Surrogate-model predictions

Formula, Method, Remark, Work of separation [J/m^2]
P-31c Ti3O(0001) on Fm-3m Li2S(111), ML-estimated r2SCAN+rVV10, this method failed a lab check: work of separation, 1.02
SmRh(110) deposited on BAs(110), ML-estimated r2SCAN+rVV10, this method failed a lab check: work of separation, 2.54